{"compound": "MgIn5P", "space_group": "P4/mmm", "method": "ML-r2SCAN meta-GGA", "electronic DOS g(EF) [per eV per atom]": 0.387}
{"compound": "CaTiRu2Si2", "space_group": "P4mm", "method": "ML-r2SCAN meta-GGA", "reflectivity at 550 nm [%]": 48.2}